Compound, Symmetry, Method, ρλ [×10⁻¹⁶ Ω m²]
F₃Hf₂ZrP₆, C2/m, ML-DFT (r2SCAN), 36.1
V5Fe3Ni2B5, Pmma, ML-DFT (r2SCAN), 20.2